compound & symmetry & method & shear modulus G [GPa] \\
\hline
In$_4$Ti$_9$Si$_3$N$_5$ & #164 & ML-r²SCAN & 83 \\
Gd$_9$TlO$_{14}$ & #160 & ML-r²SCAN & 38.5 \\
SrNdAlO4 & I4mm & ML-r²SCAN & 100 \\
Hf4PbC2 & Cmcm & ML-r²SCAN & 90 \\
Al$_2$Ra$_3$O$_5$F$_2$ & #139 & ML-r²SCAN & 42.5 \\
MnCu$_2$Te$_4$ & #74 & ML-r²SCAN & 17.1 \\
Pt$_2$ZrB$_2$ & #139 & ML-r²SCAN & 104 \\
AgLi$_3$Rb$_4$Se$_4$ & #4 & ML-r2SCAN+rVV10 & 13.2 \\
IrMo$_3$C$_2$ & #187 & ML-r²SCAN & 194 \\
Ir$_6$Ta$_2$Mg$_7$ & #146 & ML-r²SCAN & 59 \\
Zn$_7$MgSe$_8$ & #57 & ML-r²SCAN & 26.1 \\
AuScRbTe & #123 & ML-r²SCAN & 16.8 \\
Nb$_2$Ba$_2$O$_5$F & #123 & ML-GGA-PBEsol & 89 \\
Rb$_{3}$KNa$_{2}$Fe$_{2}$F$_{12}$ & Pn$\bar{3}$m & ML-r²SCAN & 27.1 \\
CuMgAs & #129 & ML-r²SCAN & 38.7 \\
Y$_4$C$_2$Au & #63 & ML-r²SCAN & 44.8 \\